Approximate values from a learned model for known or invented materials (not first-principles results):

ML-DFT (r2SCAN) run on Bi2IrAgSi (P4/nmm) finished: lateral contraction ratio ν = 0.350
ML-DFT (r2SCAN) run on Y3TaPd8Ru2 (Imm2) finished: lateral contraction ratio ν = 0.340
ML-r2SCAN+U run on ZrTiP4O14 (P21/c) finished: lateral contraction ratio ν = 0.213
ML-r2SCAN+rVV10 run on As2S3 (P-1) finished: lateral contraction ratio ν = 0.267
ML-r2SCAN+rVV10 run on C14H22Zn2N6O12 (P-1) finished: lateral contraction ratio ν = 0.321
ML-DFT (r2SCAN) run on Er3Cu4Ge4 (Immm) finished: lateral contraction ratio ν = 0.222
ML-DFT (r2SCAN) run on La2V4Ga3Sn (P-4m2) finished: lateral contraction ratio ν = 0.256
ML-DFT (r2SCAN) run on NbCoIrCu (F-43m) finished: lateral contraction ratio ν = 0.359
ML-DFT (r2SCAN) run on SrRuGe4 (Cmmm) finished: lateral contraction ratio ν = 0.259
ML-DFT (r2SCAN) run on MnRh5 (Cmmm) finished: lateral contraction ratio ν = 0.264
ML-DFT (r2SCAN) run on GeMo2N4 (Pnnm) finished: lateral contraction ratio ν = 0.248
ML-DFT (r2SCAN) run on Sr3Zn8 (Immm) finished: lateral contraction ratio ν = 0.329
ML-DFT (r2SCAN) run on Ca8Al4Ga28Ni7Rh (Cm) finished: lateral contraction ratio ν = 0.250
ML-DFT (r2SCAN) run on CrCoIr6 (P4/mmm) finished: lateral contraction ratio ν = 0.238
ML-DFT (r2SCAN) run on Ta3W (R-3m) finished: lateral contraction ratio ν = 0.358
ML-r2SCAN+rVV10 run on Ag2Hg7P8I6 (C2/m) finished: lateral contraction ratio ν = 0.327
ML-DFT (r2SCAN) run on Li3Tb2Tl2Cu8 (P6mm) finished: lateral contraction ratio ν = 0.305
ML-DFT (r2SCAN) run on Ba8Au3N (C222) finished: lateral contraction ratio ν = 0.292
ML-r2SCAN+rVV10 run on ZnSnSe (Cmcm) finished: lateral contraction ratio ν = 0.301
ML-DFT (r2SCAN) run on Ti3SnN (Pm-3m) finished: lateral contraction ratio ν = 0.329
ML-r2SCAN+U run on Zr2MnRuO8 (Cmcm) finished: lateral contraction ratio ν = 0.306
ML-r2SCAN+rVV10 run on Sc4MoS10 (Pnma) finished: lateral contraction ratio ν = 0.285
ML-DFT (r2SCAN) run on V4ZnC2As (P-6m2) finished: lateral contraction ratio ν = 0.235
ML-DFT (r2SCAN) run on Sr3MgGe2 (Ibam) finished: lateral contraction ratio ν = 0.238